ML-DFT-r2SCAN gives Pt2PdCo6 (space group Pbam) an intraband plasma frequency of 5.5 eV.